# Values estimated by a neural network for known or invented materials (not simulated directly)

Calculations on the interface between BePd and AlGaN₂(0001) with ML-r²SCAN with HSE06 band edges (remark: this method failed a lab check) yield an electron barrier of 1.66 eV.